Estimates, from a fitted model

For each compound: ML-estimated cell parameter c [Å]; ML-estimated highest zone-center phonon frequency [cm⁻¹]; ML-estimated elastic modulus [GPa]; ML-estimated formation enthalpy [eV/atom]; ML-estimated Debye temperature [K]
Pt2.289Cr0.012Fe0.71Co0.962Au0.027 (P4/mmm), 5.63 235 227 -0.18 290
IrSiSm (I4₁md, #109), 7.74 406 100 -1.0 240
Ca₅P₃ (P6₃/mcm, #193), 9.21 305 73 -1.2 370
KMgCClO3 (P-6c2), 8.96 1496 61 -2.2 400
Er3NiSn2Pt3 (P-62m), 4.876 211 136 -1.0 240
HfNi₃Si₂ (P6/mmm, #191), 4.796 424 231 -0.72 420
B₂KPdRb (P-3m1, #164), 9.12 1068 37.6 -0.06 210
FPrSe (P4/nmm, #129), 7.40 295 117 -3.2 310
BrGa₆K₃O₁₀ (R3m, #160), 9.81 804 79 -2.2 350
Ga₈Ni₄Tb (P6/mmm, #191), 7.66 297 164 -0.47 360
Ca₃O₆ScY (R-3c, #167), 17.01 663 172 -3.6 530
Cd0.0498Mn0.7802Ge0.93Bi1.99Te5 (P-3m1), 25.22 168 48.9 -0.25 160
HfGdGa (R-3m), 10.24 201 120 -0.54 260
Al2O2Se (P-3m1), 7.49 684 194 -2.7 570
Ni8B8BrO (P4), 6.08 969 215 -0.40 510
F₁₀Gd₃K (P6₃mc, #186), 9.95 488 94 -4.2 340
BaCu₃Nb₂O₉ (P-3c1, #165), 11.91 839 126 -2.2 370
Ca₇F₃O₁₂Pt₃Rb (P31c, #159), 7.57 726 105 -2.5 360
DyNi₂W₃ (P6/mmm, #191), 6.08 295 222 -0.10 310
YbIn5Ni (P4/mmm), 7.45 197 84 -0.37 210
CsLaSe₂ (R-3m, #166), 26.19 160 48.1 -2.0 190
Ba₂Br₂Se₂Zn (I4/mmm, #139), 18.38 229 40.7 -2.0 180
Mg₂₁P₂₅ (R-3c, #167), 10.60 418 92 -0.64 460
CaCeCo₁₁ (I4/mmm, #139), 6.38 318 142 -0.07 340
Li₀.₉₄Si₀.₅Ni₀.₅O₂ (R-3m, #166), 10.69 954 165 -2.4 680
Ge₃Ir₅ (P6₃/mcm, #193), 5.54 278 212 -0.24 270
MgYb (P4/mmm, #123), 7.21 164 41.5 -0.14 200
Ba₅Dy₈Mg₄O₂₁ (I4/m, #87), 8.40 643 174 -3.5 400
AuPb (P6/mmm, #191), 4.448 128 53 -0.11 120
calcium peroxide (I4/mmm, #139), 6.64 908 134 -2.2 540
Ce₂CoGa₈ (P4/mmm, #123), 11.10 270 125 -0.51 300
Br₅NiRb₃ (I4/mcm, #140), 12.65 222 15.5 -1.5 130